Estimates for ideal, clean interfaces

According to ML-predicted r²SCAN+rVV10, the rhombohedral BaNiF6(10-10)/ferroelectric orthorhombic ZrO2(100) interface has a work of separation W_sep of 0.66 J m⁻².